Ba6Ga2TeO12 (space group Fmmm) was studied in ML-r2SCAN+rVV10 shifted to the HSE06 gap, where its predicted onset above band gap equals 0.511 eV.
mercury chromium iridium oxide (HgCrIrO6) (space group P-31c) was studied in ML-DFT-r2SCAN, where its elastic constant (C13) equals 86 GPa.
barium calcium nickel fluoride (BaCaNiF6) (space group P-31c) was studied in ML-r2SCAN+U, where its gap slope with pressure equals 8 meV/GPa.
Within ML-DFT-r2SCAN, intermetallic Hf3RhRu4 (space group P4/mmm) is found to have an elastic constant (C11) of 387 GPa.
intermetallic Nb5Mo4Ga (space group P4/mmm) was studied in ML-DFT-r2SCAN, where its bulk over shear modulus equals 2.76.
Within ML-r2SCAN+U, Ca2CrVO6 (space group P21/c) is found to have a log moment slope with log volume of 0.31.
intermetallic Mg3Ga9Ta2 (space group Immm) was studied in ML-DFT-r2SCAN, where its absorption of a small sphere in water (400 to 700 nm) equals 9.2 μm²/μm³.
SnSb2O6 (space group P-31m) was studied in ML-DFT-r2SCAN, where its strongest infrared line's intensity equals 3152 km/mol.
Within ML-DFT-r2SCAN, YSc5As6 (space group C2/m) is found to have an absorption of a small sphere in water (700 to 1350 nm) of 4.01 μm²/μm³.
Within ML-DFT-r2SCAN, strontium lithium dysprosium telluride (SrLiDyTe3) (space group Pnma) is found to have a hole mass (along c) of 0.71 m_e.
An Y atom occupying a Be lattice site in mercury beryllium sulfide (Hg4BeS5) (space group I-4) (under the most favorable growth conditions for the defect) was studied in ML-r2SCAN+rVV10 with HSE06 band edges (remark: further charges may be stable), where its formation energy with Fermi level at valence band top (charge 0) equals 1.08 eV.
intermetallic CaInBi (space group Pnma) was studied in ML-r2SCAN+rVV10, where its lowest plasma frequency equals 1.55 eV.
TaVCr (space group Imma) was studied in ML-DFT-r2SCAN, where its absorption of a small sphere in water (400 to 700 nm) equals 8.43 μm²/μm³.
barium silver tin telluride (BaAgSnTe3) (space group P2_1/m) was studied in ML-r2SCAN+rVV10, where its reflectance (550 nm) equals 36.8 %.
Within ML-r2SCAN+rVV10 with HSE06 band edges, YPO4 (100) (I4_1/amd) grown on MgF2 (110) (P4_2/mnm) is found to have a conduction offset (film less substrate) of 0.38 eV.
Within ML-DFT-r2SCAN, Ga3B19N16 (space group P-3) is found to have a longitudinal sound speed of 7.90 km/s.